Machine-learning estimates, not calculations

formula; functional; remark; result
orthorhombic Bi2TeO6(010)/tetragonal ZrGeO4(001); ML-predicted r2SCAN+rVV10; -; work of separation per unit area 1.4 J m-2
cubic YbIn(111)/hexagonal ThIr5(11-21); ML-predicted r2SCAN+rVV10; -; work of separation per unit area 3.4 J m-2
cubic YZn(111)/tetragonal Ca4As2O(101); ML-predicted r2SCAN+rVV10; this method failed a lab check: work of separation; work of separation per unit area 1.4 J m-2
cubic Rh(111)/cubic MgAg(110); ML-predicted r2SCAN+rVV10; -; work of separation per unit area 3.5 J m-2
P42/mnm RuO2(110) on Pm-3m HfIr3(100); ML-predicted r2SCAN+rVV10; -; work of separation per unit area 3.6 J m-2
orthorhombic Cu3Ge(100)/hexagonal Nb2GaC(0001); ML-predicted r2SCAN+rVV10; -; work of separation per unit area 4.2 J m-2
Ba(110) on TiAl-ended Ti3AlN(111) (antiperovskite structure); ML-predicted r2SCAN+rVV10; this method has passed no lab check, and failed one on pairs that react; interface separation energy 1.7 J m-2
tetragonal InBi(001)/orthorhombic CaTiO3(010); ML-predicted r2SCAN+rVV10; this method failed a lab check: work of separation; work of separation per unit area 0.4 J m-2
P4/mmm TaRu(101) on I-42d AgAlTe2(101); ML-predicted r2SCAN+rVV10; this method failed a lab check: work of separation; work of separation per unit area 1.9 J m-2
P312 SrGeTeO6(0001) on C2/c SnNb2O6(001); ML-predicted r2SCAN+rVV10; -; work of separation per unit area 0.6 J m-2
tetragonal Ti2N(110)/hexagonal Sm(0001); ML-predicted r2SCAN+rVV10; -; work of separation per unit area 3 J m-2
hexagonal Ti3Al(0001)/tetragonal In(101); ML-predicted r2SCAN+rVV10; -; work of separation per unit area 2.5 J m-2
Ir(111)/Si-ended Mo3Si(110); ML-predicted r2SCAN+rVV10; this method has passed no lab check, and failed one on pairs that react; interface separation energy 4.9 J m-2
cubic PbS(110)/orthorhombic PbCl2(100); ML-predicted r2SCAN+rVV10; -; work of separation per unit area 0.3 J m-2
cubic SmRh(111)/cubic InAs(110); ML-predicted r2SCAN+rVV10; this method failed a lab check: work of separation; work of separation per unit area 2.2 J m-2
Pm-3m CsPbCl3(100) on I4mm Pb2ZrTiO6(110) [perovskite (100)]; ML-predicted r2SCAN+rVV10; -; work of separation per unit area 1.1 J m-2
I4/mcm V5Si3(101) on P-4m2 InGaAs2(100) [zincblende (110)]; ML-predicted r2SCAN+rVV10; this method failed a lab check: work of separation; work of separation per unit area 2.3 J m-2
P6/mmm LaCu2(10-10) on P4/mcc NbTe4(100); ML-predicted r2SCAN+rVV10; -; work of separation per unit area 2.1 J m-2
tetragonal MoO2(101)/tetragonal Zr9S2(101); ML-predicted r2SCAN+rVV10; -; work of separation per unit area 3.7 J m-2
Pm-3m ZrRu(111) on Pm-3m PrHg(110); ML-predicted r2SCAN+rVV10; -; work of separation per unit area 3.2 J m-2
cubic Ta(100)/orthorhombic KO(110); ML-predicted r2SCAN+rVV10; this method failed a lab check: work of separation; work of separation per unit area 2 J m-2
tetragonal BaMoO4(112)/cubic Si(100); ML-predicted r2SCAN+rVV10; -; work of separation per unit area 1 J m-2
tetragonal MoO2(100)/cubic Ta(100); ML-predicted r2SCAN+rVV10; -; work of separation per unit area 3.4 J m-2
tetragonal La2BiO2(101)/cubic FeRh(110); ML-predicted r2SCAN+rVV10; -; work of separation per unit area 1.9 J m-2
Fe(110)/Pd2Si(10−11); ML-predicted r2SCAN+rVV10; this method has passed no lab check, and failed one on pairs that react; interface separation energy 3.3 J m-2
monoclinic TiS3(001)/tetragonal SrAu2O4(110); ML-predicted r2SCAN+rVV10; -; work of separation per unit area 0.5 J m-2
cubic Ag(100)/hexagonal Lu(0001); ML-predicted r2SCAN+rVV10; -; work of separation per unit area 2.9 J m-2
hexagonal BaAl2O4(0001)/orthorhombic ScAlN2(100) [wurtzite (11-20)]; ML-predicted r2SCAN+rVV10; -; work of separation per unit area 2.3 J m-2
hexagonal Zn(0001)/orthorhombic BaB2Se6(001); ML-predicted r2SCAN+rVV10; this method failed a lab check: work of separation; work of separation per unit area 0.4 J m-2
P63/mmc BaAgSb(0001) on P-3m1 MgCl2(0001); ML-predicted r2SCAN+rVV10; -; work of separation per unit area 0.3 J m-2
cubic PaN(111)/cubic TmAu(110); ML-predicted r2SCAN+rVV10; -; work of separation per unit area 2.7 J m-2
cubic ZrC(100)/cubic Cu(110); ML-predicted r2SCAN+rVV10; -; work of separation per unit area 2.4 J m-2